The following values are all machine-learning estimates of the named functional's results, rather than calculations or measurements. Some random noise has been added.

For the 1NN complex of substitutional Zr on the Si site with one Zr atom in place of a host Si atom in SiGe (F-43m) (remark: all defects neutral), we find the ML-estimated HSE06 pairwise binding energy to be about 0.58 eV.
With the ML-estimated HSE06 functional, the binding energy (separated minus paired, all defects neutral) for SiGe, ordered as zinc blende (the real alloy is random) with an extra C atom between lattice sites sitting right next to the Cr-on-Ge substitution works out to about 2.3 eV.
With exchange and correlation described by ML-estimated HSE06, the binding energy (cost of moving the two defects far apart, all species neutral) for the nearest-neighbour configuration of the Zr_Si substitutional defect and one Cu atom in an interstitial position in SiGe, ordered as zinc blende (the real alloy is random) is about 2.2 eV.
Next is Ge containing a single Zn interstitial attached to the vacancy-centred Te3V cluster (remark: all defects neutral), where ML-estimated HSE06 puts the interstitial-to-cluster binding energy at 1.9 eV.
According to ML-estimated HSE06, the pair binding energy for substitutional Ti on the Si site immediately neighbouring Ta at an interstitial site in Si (Fd-3m) (remark: all defects neutral) equals 1.97 eV.
The predicted defect-pair binding energy (all species neutral, positive for attraction) for the first-neighbour pair formed by the Ag-on-Ge substitution and an interstitial Hf atom in germanium, using ML-estimated HSE06, is 1.85 eV.
At the ML-estimated HSE06 level, the pair binding energy for a single Nb interstitial paired with interstitial Pd at nearest-neighbour distance in silicon (remark: all defects neutral) is 1.1 eV.
Entry for a complex of an interstitial Ta atom and Hf on the Ge sublattice at nearest-neighbour separation in SiGe (remark: all defects neutral): ML-estimated HSE06 defect-pair binding energy = 0.99 eV.
When a pair of adjacent defects in germanium comprising a substitutional Pt atom and Fe on the Ge sublattice (remark: all defects neutral) is treated with ML-estimated HSE06, the pair binding energy is 0.3 eV.
For the 1NN complex of Hf at a site normally held by Si with Al occupying one Si site in Si (Fd-3m), the binding energy (cost of moving the two defects far apart, all species neutral) at the ML-estimated HSE06 level of theory is 0.0 eV.
The short answer is that the ML-estimated HSE06 pairing energy (isolated neutral defects minus neutral pair, positive if bound) for a substitutional La atom adjacent to interstitial C in silicon is about 1.63 eV.
Method: ML-estimated HSE06; property: total binding energy; structure: the CS3V cluster in Si (remark: all defects neutral); value: 9.2 eV.
ML-estimated HSE06 binding energy (cost of moving the two defects far apart, all species neutral) for one As atom in place of a host Si atom paired with the N interstitial at nearest-neighbour distance in SiGe, ordered as zinc blende (the real alloy is random): 1.3 eV.
Property: attachment energy (one extra neutral interstitial joining a neutral cluster, positive if bound); system: interstitial Pt trapped by a complex of one vacancy and four Sn on adjoining lattice sites in Ge (Fd-3m); ML-estimated HSE06 value: 2.2 eV.
In ML-estimated HSE06, the total association energy (energy released when the vacancy and all dopants come together, all species neutral) associated with a vacancy decorated with three Sn and one As on adjacent substitutional sites in Si is 4.2 eV.
Based on ML-estimated HSE06, the binding energy (drop in energy from two distant neutral defects to one neutral pair) for a single Mn interstitial next to Hf on a host lattice site in silicon is estimated at 1.8 eV.
At the ML-estimated HSE06 level, the binding energy (cost of moving the two defects far apart, all species neutral) for a complex of an extra Na atom between lattice sites and the Ba-on-Ge substitution at nearest-neighbour separation in SiGe, ordered as zinc blende (the real alloy is random) is 2.14 eV.
Within the ML-estimated HSE06 approximation, the pair binding energy (neutral charge states, negative if unbound) for the Zn interstitial adjacent to the Cd_Si substitutional defect in Si (Fd-3m) takes the value about 1.5 eV.
